Approximate values: calculated results with some random noise added.

The value we adopt for the approximate HSE06 Em (3D) of Vac_O-mediated Cl_O diffusion in rutile germanium oxide (1+ charge state) is about 4.77 eV.
The approximate r2SCAN number for the Em (3D) of Ca migration by the interstitial mechanism in BN (F-43m, zinc-blende, charge +2) (remark: In r2SCAN a form with the displaced host atom further from the guest, or the host further rearranged, lies up to 0.3 eV below the lowest compact form) is about 2.0 eV.
We report the approximate HSE06 [1 2 -1] migration barrier for B diffusing interstitially in rhombohedral lithium metatantalate (3+ charge state) as 1.5 eV.
For reference, the approximate r2SCAN Em (3D) for F diffusing interstitially in fluorite-type cobalt disilicide (remark: The final single points moved r2SCAN's barrier by -0.30 eV, so it depends on the k-points, or on which electronic state a run finds) is 1.3 eV.
According to approximate HSE06, the [0 1 0] migration barrier for Na migration by the interstitial mechanism in YF3 (Pnma, orthorhombic, charge +1) equals 1.0 eV.
Method: approximate r2SCAN; property: [0 0 1] migration barrier; structure: Cu diffusing interstitially in rutile germanium oxide (2+ charge state, unpaired electrons: 1); value: about 0.5 eV.
The short answer is that the approximate HSE06 [0 0 1] migration barrier for N migration by the interstitial mechanism in HfO2 (Pca21, polar orthorhombic, charge -3) (remark: r2SCAN's barrier changed by -0.35 eV from the smaller supercell to the larger, so it may not be converged in the cell's size) is about 1.69 eV.
The approximate r2SCAN data give the Em (3D) for Vac_Al-mediated Hf_Al diffusion in zinc-blende aluminium arsenide (2- charge state) as 1.9 eV.
[approximate r2SCAN] The Em (3D) for Vac_Ir-mediated Mn_Ir diffusion in fcc iridium is about 2.85 eV.
Based on approximate HSE06, the [0 0 1] migration barrier for He diffusing interstitially in polar orthorhombic hafnium dioxide (neutral charge state) is estimated at 1.2 eV.
Approximate r2SCAN migration energy for two-dimensional diffusion in the (0 0 1) plane for Vac_Al-mediated Zn_Al diffusion in wurtzite aluminium nitride (4- charge state) (remark: The guest and the vacancy have formal charges of one sign, so they may repel, and be kept together only by the definition): 3.0 eV.
The table lists the approximate r2SCAN [2 1 1] migration barrier for Pt diffusing interstitially in rhombohedral lithium metatantalate (neutral charge state) as about 0.93 eV.
For the Em (3D) for As diffusing interstitially in diamond-cubic carbon (1- charge state) (remark: The program warned of excitonic_instability at the lowest form or on the highest hop, so an electronic state may not be the lowest; At the highest saddle the closed shell isn't the lowest electronic state; If the spin changes on the way, to 2 unpaired electrons, the barrier in r2SCAN could be as low as 7.31 eV; If the spin changes on the way, to 2 unpaired electrons, the barrier in HSE06 could be as low as 7.57 eV), the approximate r2SCAN value is about 8.08 eV.
For the Em (3D) for Vac_Rh-mediated Nb_Rh diffusion in fcc metallic rhodium, the approximate r2SCAN value is 2.12 eV.
With approximate r2SCAN, the [1 -1 -1] migration barrier for Vac_O-mediated S_O diffusion in garnet Y3Al5O12 (neutral charge state) (remark: At the highest saddle the closed shell isn't the lowest electronic state) is about 3.8 eV.
Here the migration energy for two-dimensional diffusion in the (0 0 1) plane for Cr diffusing interstitially in bulk 2H-tungsten(IV) selenide (1+ charge state, unpaired electrons: 5) is given by approximate HSE06 as 0.86 eV.
